Surrogate-model predictions:

[ML-DD-RSH-CAM] orthorhombic MgGeO3 [Cmcm], Al substituting for Mg (remark: further charges may be stable): transition level above valence band (+1/0) = 6.2 eV
[ML-r2SCAN+rVV10] monoclinic UO2(O2)·4H2O [C2/c]: hole mass = 12 m_e